crystal & space group & method & remark & estimated E$_g$ [eV] \\
\hline
ZrCaTeO$_6$ & P$\bar{3}$1c & ML-hybrid DFT (HSE06) & - & 4.80 \\
BaZnSiO3(CN2) & R3c & ML-PBE0 & - & 6.04 \\
Ti7MoN8 & Fm-3m & ML-hybrid DFT (HSE06) & - & 0.00 \\
rubidium lanthanum bismuth telluride (Rb$_5$LaBi$_4$Te$_{10}$) & Cmcm & ML-hybrid DFT (HSE06) & - & 1.58 \\
strontium yttrium indium selenide (Sr$_2$YInSe$_5$) & Cmc2$_1$ & ML-hybrid DFT (HSE06) & - & 2.16 \\
lithium holmium oxide (LiHoO$_2$) & R$\bar{3}$m & ML-hybrid DFT (HSE06) & 4f levels left out & 5.95 \\
calcium tin niobium oxide (Ca$_7$SnNb$_{32}$O$_{88}$) & P312 & ML-hybrid DFT (HSE06) & - & 2.85 \\
Sb2O3 & R3m & ML-evGW0 & - & 4.63 \\
Ca7LaIn2Sn3Au & Cmcm & ML-hybrid DFT (HSE06) & - & 0.00 \\
magnesium barium oxide (MgBa$_2$O$_3$) & Cmc2$_1$ & ML-DD-r2SCANH with spin-orbit coupling & - & 5.63 \\
scandium telluride (Sc$_2$Te$_5$) & C2/m & ML-DD-r2SCANH with spin-orbit coupling & - & 0.70 \\
TeB2S6 & Ibam & ML-hybrid DFT (HSE06) & - & 1.79 \\
lithium gadolinium nickel fluoride (LiGdNi$_2$F$_8$) & I222 & ML-hybrid DFT (HSE06) & - & 6.37 \\
MnMg$_6$SrSi$_2$N$_8$ & P$\bar{1}$ & ML-hybrid DFT (HSE06) & - & 2.84 \\
GdAgTe2 & P-421m & ML-hybrid DFT (HSE06) & - & 1.47 \\
Zr$_5$PSe$_4$ & P4 & ML-hybrid DFT (HSE06) & - & 0.00 \\
As2S & P-3m1 & ML-hybrid DFT (HSE06) & - & 0.12 \\
AuPdCu$_3$NbBe$_{13}$Cs & P2$_1$ & ML-hybrid DFT (HSE06) & - & 0.00 \\
MgCr2CdS5 & P-3m1 & ML-hybrid DFT (HSE06) & - & 2.06 \\
C16H12F4N2 & Pmmm & ML-DD-r2SCANH with spin-orbit coupling & - & 5.80 \\
Li6OF4 & Cc & ML-hybrid DFT (HSE06) & - & 6.14 \\
CaPdO3 & P-1 & ML-hybrid DFT (HSE06) & - & 2.64 \\
tetragonal AcAs$_2$LaO$_8$ & I$\bar{4}$m2 & ML-hybrid DFT (HSE06) & - & 5.88 \\
C$_{20}$H$_{14}$F$_4$O$_4$ & P$\bar{1}$ & ML-hybrid DFT (HSE06) & - & 3.65 \\